Learned estimates of DFT results for materials that may not exist:

ML-r2SCAN meta-GGA run on CsScF₄ [Cmcm, orthorhombic] finished: mean electron mass = 2.4 electron masses